According to ML-r²SCAN+rVV10, a Ta₂Se contact to 1L-ZrS₂ has an energy per unit area to separate the interface into unrelaxed slabs of 0.43 J m-2.